Estimates, from a fitted model

compound | ML-estimated thermal conductivity k [W m⁻¹ K⁻¹]
Er₄Mg₃Pb, 11
Pr0.9Nd0.1As (Fm-3m), 2.2
NiO₀.₉₅₆S₀.₀₄₄, 18
K₃Tl₄Bi₃Te₁₂, 0.50
NiS₅F₂, 2.7
HgNa2SiSe4, 0.51
Sm₆I₁₃, 0.78
ZnNiSb, 61